Na2Zn3O4 (C2/c) by ML-r2SCAN => vibrational free energy (50 K) 52.5 meV/atom
CoNi₇Mo₄O₁₆ (P1̄) by ML-r²SCAN+U => vibrational free energy (50 K) 65.7 meV/atom